Estimates, from a fitted model

compound | ML-estimated band gap [eV]
Pr0.75Er0.25LuSe3: 1.5
SbTe0.3S0.7Rh: 0.71
O6.8Se1.2H7: 5.7
NaSnAsS3.94O0.06: 2.2
Sc0.4Y0.6AgP2Se6: 1.7
GdIn(SbO4)2: 3.5
Sr3Ca0.9Ba0.1B6O13: 6.4
Sn0.97Cd0.03O2: 3.8
In0.16Ga0.84P: 2.2
Sr3Ta5NO14: 3.0
Ba2Mg0.8Ca0.2O2Cl2: 5.4
Ba3B2As4: 1.4
Na2Mg3Se4: 3.5
GaP0.2Sb0.8: 0.9
BaMn1.6Zn0.4As2: 0.72
Pr2.64La0.36Ga5O12 (Ia-3d): 4.5
NdH2ClSe2: 2.7
ZnSr0.1Ga1.8Ge0.1O4: 4.4
K3Ta3(FeO6)2: 2.4
GaAs0.88Sb0.12: 1.1
K3Cr3In9ClO19: 2.6
cubic Ca3.06Er0.94Bi3 (I-43d, No. 220): 0.29
CeTl2Zn3Te6: 1.1
Bi1.16Sb0.84Te3: 0.15